Within ML-DFT-r2SCAN, Ba10IrRh2N2 [C2/m] is found to have a predicted VBM–CBM gap of 0.00 eV.
Within ML-DFT-r2SCAN, the Mo–Ca antisite pair in Mo₁₈Y₁₂Ca₃As₂S₃₄ [P1̄] (charge: 0) is found to have a formation energy of a close antisite pair of 2.96 eV.
amorphous In54Ga24Al22 oxide was studied in ML-r²SCAN+rVV10 (remark: a learned potential made the glass), where its mass density ρm equals 5.78 g/cm3.
Within ML-r²SCAN+rVV10, orthorhombic WTe₂(001) grown on full-Heusler Co₂FeAl(100) (remark: this method failed a lab check) is found to have a work per unit area to separate the interface into two free surfaces of 1.52 J/m2.
Interstitial Al in Y4Al2O9 [P21/c] (in the growth that favours it most) was studied in ML-r²SCAN with HSE06 band edges (remark: further charges may be stable), where its formation energy with the Fermi level at midgap equals -1.21 eV.
ZnF₂·2H₂O [C2/m] was studied in ML-DFT-HSE06, where its predicted VBM–CBM gap equals 6.63 eV.
cubic Lu₂Ti₂O₇(100) grown on trigonal La₂O₃(0001) was studied in ML-r²SCAN+rVV10 (remark: this method failed a lab check), where its work per unit area to separate the interface into two free surfaces equals 1.53 J/m2.
Within ML-r²SCAN+rVV10, P6222 NbGe2(10-10) on P42/mnm SnO2(110), fit 2 (remark: this method failed a lab check) is found to have a work per unit area to separate the interface into two free surfaces of 1.98 J/m2.
Ge₂PdP₂ [C2/m] was studied in ML-r²SCAN+rVV10, where its predicted VBM–CBM gap equals 0.00 eV.
cubic Mo₃Si(110) grown on tetragonal Bi₂O₂Se(103) was studied in ML-r²SCAN+rVV10 (remark: this method failed a lab check), where its work per unit area to separate the interface into two free surfaces equals 2.76 J/m2.
the La/In₂AsP(001) contact was studied in ML-DFT-r2SCAN, where its specific interfacial energy equals -3.97 J/m2.
brownmillerite Ca₂Al₂O₅(010) contacted by hexagonal Hf(101̄0) was studied in ML-r²SCAN+rVV10 with HSE06 band edges (remark: this method failed a lab check), where its electron barrier height equals 1.06 eV.
the SiGe (Ge fraction 0.5)/GaPSb (Sb fraction 0.875) heterojunction (substrate: InP(110)) was studied in ML-HSE06 with spin–orbit coupling (remark: this method failed a lab check), where its conduction-band offset (GaP₀.₁₂₅Sb₀.₈₇₅ minus Si₀.₅Ge₀.₅) equals 0.62 eV.
Within ML-DFT-r2SCAN, Ta₄SrS₈ [P6₃/mmc] is found to have a plasma frequency ωp of 2.10 eV.
Zr2Al2CoRu3 [P4mm] was studied in ML-DFT-r2SCAN, where its shear modulus equals 97 GPa.
Within ML-r²SCAN with HSE06 band edges, a vacant Cu site in sinnerite (Cu₆As₄S₉) (remark: further charges may be stable) is found to have an acceptor ionization energy (0/-) of 0.00 eV.
a CuLa₄P₄O(0 1 0) slab [Cm] was studied in an ML model of the study of adsorption in HSE06+D4 (starting from r²SCAN's structures), where its H adsorption energy (HSE06+D4) equals -0.70 eV.
Na(110) on a NiSi(111) substrate was studied in ML-r²SCAN+rVV10 (remark: this method failed a lab check), where its reversible work per unit area to separate the interface into two free surfaces equals 1.52 J/m2.
AlSi3 on amorphous Al2O3 was studied in ML-DFT-r2SCAN (remark: a learned potential made the glass; this method failed a lab check), where its Φm,eff equals 3.80 eV.
the β-Al₀.₅In₀.₂₅Ga₁.₂₅O₃/β-Al₀.₅In₀.₅GaO₃ heterojunction (substrate: β-Ga₂O₃(2̄01)) was studied in an ML model of a dielectric-dependent hybrid with spin–orbit coupling (remark: this method failed a lab check), where its conduction-band offset (β-Al₀.₅In₀.₅GaO₃ minus β-Al₀.₅In₀.₂₅Ga₁.₂₅O₃) equals -0.17 eV.
amorphous Ge42As10Se48 was studied in ML-r²SCAN+D3 (remark: a learned potential made the glass), where its ΔEf equals -0.10 eV/atom.
The (3-2-12) surface of SnPTe3 [R-3] (from the bulk band edges) was studied in ML-DFT-HSE06, where its VBM depth below vacuum equals 5.00 eV.
Within ML-DFT-r2SCAN, HgTi₃C₂ [P6₃/mmc] is found to have a plasma frequency ωp of 3.61 eV.
Within ML-DFT-r2SCAN, In₃CuSc₅ [P6₃/mcm] is found to have a ρ(300 K) of 104 uOhm cm.
Within ML-DFT-r2SCAN, MoB₂O₆ [Ibam] is found to have a static dielectric constant of 6.7.
MgB2Pd7Au3 [C2221] was studied in ML-DFT-r2SCAN, where its plasma frequency ωp equals 3.99 eV.
Within ML-r²SCAN+U, NiCa₄O₅ [C2/m] is found to have a ΔEf of -2.83 eV/atom.
Nb₈Ti₃LaSr₂O₁₉ [Pm3̄m] was studied in ML-DFT-r2SCAN, where its ΔEf equals -2.93 eV/atom.
melt-quenched amorphous Ti–Zn–Zr–O (19.6 at.% Ti, 13.2 at.% Zn, 4.9 at.% Zr and 62.3 at.% O) was studied in ML-DFT-r2SCAN (remark: a learned potential made the glass), where its DC dielectric constant equals 24.6.
Within ML-r²SCAN with HSE06 band edges, the Hf₅Ge₃/Ge(111) contact (remark: this method failed a lab check) is found to have an electron barrier height of 0.55 eV.
Within ML-DFT-r2SCAN, SnGaInLa [Pmmm] is found to have a plasma frequency ωp of 6.35 eV.
Within ML-DFT-r2SCAN, the CuAl₂/Si(111) contact is found to have a specific interfacial energy of 0.89 J/m2.